Task: estimate the ML-DFT (r2SCAN) result for Hf7Nb14Co3B44 in I4mm.
Answer: shear modulus 226 GPa

Q: What does ML-hybrid DFT (HSE06) give for the (11-20) Cu6I5Br surface in P3m1 (from the bulk band edges)?
A: The ionization potential is 5.65 eV.

Q: What does ML-r2SCAN with HSE06 band edges give for the Ni2P/AlN(10-10) interface (remark: this method failed a lab check)?
A: The electron barrier is 2.58 eV.

Q: What does an ML model of a dielectric-dependent hybrid+SOC give for KNbO3/YSc0.5Lu0.5O3 on NaNbO3(001) (remark: this method failed a lab check)?
A: The hole barrier from the first layer into the second is -0.40 eV.